Machine-learning estimates, not calculations

{"formula": "P21/m HfSe3(001) on Pbcm TlF(100)", "xc": "ML-estimated r²SCAN+rVV10", "work of separation [J/m²]": 0.28}